Task: estimate the ML-r²SCAN result for FeBr3O9 in P63, #173.
Answer: ω_max 896 cm-1

Q: What does ML-r²SCAN give for Gd3TeO9B in P63, #173?
A: The ω_max is 1332 cm-1.

Q: What does ML-r²SCAN give for the Y-Cu-In compound Y3Cu4In4 in Immm, #71?
A: The ω_max is 208 cm-1.

Task: estimate the ML-r²SCAN result for the Zn-Cr-Ga compound Zn2Cr15Ga3 in Cmmm, #65.
Answer: ω_max 300 cm-1

Task: estimate the ML-r²SCAN+rVV10 result for CrSbS4 in C2/m, #12.
Answer: ω_max 373 cm-1

Q: What does ML-r²SCAN give for ScGe (scandium monogermanide) in Cmcm, #63?
A: The ω_max is 279 cm-1.

Task: estimate the ML-r²SCAN+U result for FeTaO4 (iron(III) tantalate) in Pna21, #33.
Answer: ω_max 849 cm-1

Task: estimate the ML-r²SCAN result for Y2SrSi3O10 in Cm, #8.
Answer: ω_max 1110 cm-1

Task: estimate the ML-r²SCAN+rVV10 result for chromium tin selenide (CrSnSe4) in C2/m, #12.
Answer: ω_max 268 cm-1

Q: What does ML-r²SCAN give for radium bismuth tantalum oxide (Ra2BiTaO6) in C2/m, #12?
A: The ω_max is 758 cm-1.

Task: estimate the ML-r²SCAN result for ordered Sc0.375Al0.125Ga0.5N in P-1, #2.
Answer: ω_max 778 cm-1

Task: estimate the ML-r²SCAN result for the Ag-Au-In compound Ag3Au3In in R3, #146.
Answer: ω_max 155 cm-1

Task: estimate the ML-r²SCAN result for vanadium cobalt phosphide (VCoP) in Pnma, #62.
Answer: ω_max 475 cm-1

Q: What does ML-r²SCAN give for ordered Mg0.5Hg0.5O in R3m, #160?
A: The ω_max is 660 cm-1.

Q: What does ML-r²SCAN give for LaAsBi2 in P-3m1, #164?
A: The ω_max is 170 cm-1.

Q: What does ML-r²SCAN+rVV10 give for Mo3Cd2Nb3CaS15 in Cmm2, #35?
A: The ω_max is 453 cm-1.

Q: What does ML-r²SCAN+rVV10 give for Ni3As4Pd3S16 in Pmma, #51?
A: The ω_max is 444 cm-1.

Q: What does ML-r²SCAN+U give for BiTi2O5 in Pbam?
A: The ω_max is 789 cm-1.

Task: estimate the ML-r²SCAN+rVV10 result for Rb4IClO in Cmmm, #65.
Answer: ω_max 322 cm-1

Task: estimate the ML-r²SCAN result for strontium hafnium titanium nitride (Sr3Hf2TiN6) in C2/m, #12.
Answer: ω_max 667 cm-1

Q: What does ML-r²SCAN give for calcium barium nitride (Ca2BaN2) in I4/mmm, #139?
A: The ω_max is 532 cm-1.

Q: What does ML-r²SCAN give for V4Ba4SiN2O21 in P21/c, #14?
A: The ω_max is 1323 cm-1.

Q: What does ML-r²SCAN give for YCr2Co2Sn3Te3 in I-42m?
A: The ω_max is 259 cm-1.

Q: What does ML-r²SCAN give for La3(MoO6)(BO3) in P63?
A: The ω_max is 1308 cm-1.